Surrogate-model predictions

According to ML-HSE06, the first-neighbour pair formed by a single Hf atom replacing Y and the Zn-on-Y substitution in bixbyite Y2O3 (remark: shallow levels aren't counted) has a +2/+1 ionization level above the VBM of 0.62 eV.